1. Si/SiGe (Ge content 59.375%) heterostructure, coherently strained to (001)-oriented Si0.21875Ge0.78125: ML-HSE06 with spin–orbit coupling (remark: this method failed a lab check) valence band discontinuity ΔE_v (positive if higher in Si) -0.29 eV
2. PtAl in P213, Al and Pt on each other's sites, charge: 0: ML-DFT (r2SCAN) total energy change on exchanging the positions of two nearby atoms 3.25 eV
3. Ba2BiFeO5 in Pnma, Ba and Bi on each other's sites, charge: 0: ML-r2SCAN+rVV10 total energy change on exchanging the positions of two nearby atoms 1.81 eV
4. K3Ba2PuMoF13 in P2/c: ML-r2SCAN+U+rVV10 predicted VBM–CBM gap 1.79 eV
5. La2(CN2)3 in P4/mmm: ML-DFT (r2SCAN) ε_∞ (r2SCAN) 3.97
6. CrGe8Mo7 in C2/c: ML-DFT (r2SCAN) E_f -0.05 eV/atom
7. amorphous Al56B22Mg12Ti10 oxide: ML-DFT (r2SCAN) (remark: a learned potential made the glass) static dielectric constant ε_0 8.5
8. β-(In0.25Ga0.75)2O3/β-Ga2O3 heterostructure, coherently strained to (−201)-oriented β-In0.25Ga1.75O3: an ML model of a dielectric-dependent hybrid with spin–orbit coupling (remark: this method failed a lab check) valence band discontinuity ΔE_v (positive if higher in β-In0.5Ga1.5O3) 0.20 eV
9. 6H-SiC(000-1)–NiAl interface: ML-DFT (r2SCAN) interface energy per unit area 2.09 J m⁻²
10. rhombohedral CaGa2As2(10-14) deposited on rhombohedral CuInO2(01-12): ML-r2SCAN+rVV10 with HSE06 band edges valence band discontinuity ΔE_v (positive if higher in CaGa2As2) 2.06 eV
11. InP/In0.4375Al0.1875Ga0.375As heterostructure, coherently strained to (001)-oriented InP: ML-HSE06 with spin–orbit coupling (remark: this method failed a lab check) conduction band discontinuity ΔE_c (positive if higher in In0.4375Al0.1875Ga0.375As) -0.10 eV
12. F-43m AlAs(110) on Pc Ag2ZnSiS4(010): ML-r2SCAN+rVV10 with HSE06 band edges valence band discontinuity ΔE_v (positive if higher in AlAs) 1.01 eV